ML-r²SCAN+rVV10 gives a (20-1) slab of SiBr2Cl (No. 12) a surface energy of 0.1 J/m2.
ML-r2SCAN predicts that a (321) slab of TbMn4Si8 (No. 139) has a surface energy of 1.6 J/m2.
ML-r2SCAN predicts that the (001) surface of Al2PdO4 (P4/ncc) has a surface energy of 1.5 J/m2.
ML-r2SCAN predicts that a (110) slab of Y4FeGa (No. 124) has a surface energy of 1.1 J/m2.